Estimated by a model fitted to DFT

Task: estimate the surrogate r²SCAN+rVV10 result for Ca (110) with a LaPb₃ (110) overlayer.
Answer: work of separation 1.75 J/m²

Q: What does surrogate r²SCAN+rVV10 give for Li₂CN₂ (101) with a Li (110) overlayer (remark: this method failed a lab check: work of separation)?
A: The work of separation is 0.4 J/m².

Q: What does surrogate r²SCAN+rVV10 give for Ca₂GeO₄ (101) with a Ti₅Si₄ (100) overlayer (remark: this method failed a lab check: work of separation)?
A: The work of separation is 1.83 J/m².

Q: What does surrogate r²SCAN+rVV10 give for rhombohedral Ga₂O₃ (0001) with a BaAl₂O₄ (0001) overlayer?
A: The work of separation is 3.48 J/m².

Q: What does surrogate r²SCAN+rVV10 give for BiGaO₃ (010) with a monoclinic Ga₂O₃ (100) overlayer?
A: The work of separation is 0.33 J/m².

Q: What does surrogate r²SCAN+rVV10 give for monoclinic MoO₂ (100) with a ZrTe (101̄1) overlayer?
A: The work of separation is 2.66 J/m².

Q: What does surrogate r²SCAN+rVV10 give for P4/mmm Ba2Nb5O9(001) on C2/m Al2O3(100) (remark: this method failed a lab check: work of separation)?
A: The work of separation is 1.49 J/m².

Task: estimate the surrogate r²SCAN+rVV10 result for Hf(0001) on NaTaO3(120) (orthorhombic perovskite structure) (remark: this method failed a lab check: a work of adhesion's change between two substrates).
Answer: work of separation 2.37 J/m²

Q: What does surrogate r²SCAN+rVV10 give for Ta₂Se₃ (101̄) with a WB (001) overlayer?
A: The work of separation is 1.04 J/m².

Task: estimate the surrogate r²SCAN+rVV10 result for Ta₂C (0001) with a Ti₃Al (202̄1) overlayer.
Answer: work of separation 4.95 J/m²

Q: What does surrogate r²SCAN+rVV10 give for CaH₂ (001) with an Er (0001) overlayer (remark: this method failed a lab check: work of separation)?
A: The work of separation is 1.69 J/m².

Q: What does surrogate r²SCAN+rVV10 give for K₃AuO (110) with an YNiSb (110) overlayer?
A: The work of separation is 1 J/m².

Q: What does surrogate r²SCAN+rVV10 give for P63/mmc Ti2GaN(10-10) on I4/mmm TiH2(112)?
A: The work of separation is 1.46 J/m².

Task: estimate the surrogate r²SCAN+rVV10 result for PtS (110) with a SrMg₂Sb₂ (101̄1) overlayer.
Answer: work of separation 1.4 J/m²

Task: estimate the surrogate r²SCAN+rVV10 result for Ti₃Al (101̄0) with a Ti₅Te₄ (110) overlayer.
Answer: work of separation 2.37 J/m²

Task: estimate the surrogate r²SCAN+rVV10 result for the Ti-terminated Ti₂AlN (0001)/Rh (001) interface (remark: this method has passed no lab check, and failed one on pairs that react).
Answer: work of separation 6.83 J/m²

Task: estimate the surrogate r²SCAN+rVV10 result for Si (100) with a SrAgP (101̄0) overlayer.
Answer: work of separation 1.62 J/m²

Q: What does surrogate r²SCAN+rVV10 give for the Nb₂C (0001)/Cu₃Au (111) interface (remark: this method has passed no lab check, and failed one on pairs that react)?
A: The work of separation is 4.07 J/m².

Task: estimate the surrogate r²SCAN+rVV10 result for Pd(001) on MoSi2(110) (molybdenum disilicide structure) (remark: this method has passed no lab check, and failed one on pairs that react).
Answer: work of separation 4.25 J/m²

Q: What does surrogate r²SCAN+rVV10 give for SnO₂ (100) with a PtSn₂ (111) overlayer (remark: this method failed a lab check: work of separation)?
A: The work of separation is 0.8 J/m².

Task: estimate the surrogate r²SCAN+rVV10 result for P3121 GeO2(10-10) on Cmc21 Gd3GaO6(110).
Answer: work of separation 2.48 J/m²

Task: estimate the surrogate r²SCAN+rVV10 result for Mg₂Sn (110) with a NbAs (101) overlayer (remark: this method failed a lab check: work of separation).
Answer: work of separation 1.66 J/m²

Q: What does surrogate r²SCAN+rVV10 give for P63/m Ti3Se4(10-10) on P-3m1 HfTe2(0001)?
A: The work of separation is 0.82 J/m².

Q: What does surrogate r²SCAN+rVV10 give for Pm-3m SrTiO3(110) on P213 ZrOS(110)?
A: The work of separation is 1.65 J/m².

Q: What does surrogate r²SCAN+rVV10 give for SnTe (100) with a ThIr₅ (0001) overlayer (remark: this method failed a lab check: work of separation)?
A: The work of separation is 2.82 J/m².

Task: estimate the surrogate r²SCAN+rVV10 result for ZrNi₃ (0001) with a Nb₂AlC (0001) overlayer.
Answer: work of separation 4.88 J/m²

Q: What does surrogate r²SCAN+rVV10 give for the Nb₂O₅ (110)/Na (110) interface (remark: this method failed a lab check: a work of adhesion's change between two substrates)?
A: The work of separation is 1.41 J/m².

Task: estimate the surrogate r²SCAN+rVV10 result for ErMg (110) with an YGa₂ (101̄1) overlayer.
Answer: work of separation 2.23 J/m²

Task: estimate the surrogate r²SCAN+rVV10 result for YRh₂ (110) with a TaSb₂ (201̄) overlayer.
Answer: work of separation 2.97 J/m²

Q: What does surrogate r²SCAN+rVV10 give for I-43d Th3P4(110) on P63mc CdSe(11-20)?
A: The work of separation is 0.69 J/m².

Q: What does surrogate r²SCAN+rVV10 give for TmN (100) with a NbGa₃ (112) overlayer (remark: this method failed a lab check: work of separation)?
A: The work of separation is 1.67 J/m².

Task: estimate the surrogate r²SCAN+rVV10 result for Fm-3m La(110) on R-3m NaInSe2(01-12) (remark: this method failed a lab check: work of separation).
Answer: work of separation 2.46 J/m²